According to ML-DD-r2SCANH, BaLiSmS4 (No. 141) (remark: 4f levels left out) has a bandgap difference (lowest direct − fundamental, DD-r2SCANH) of 0.057 eV.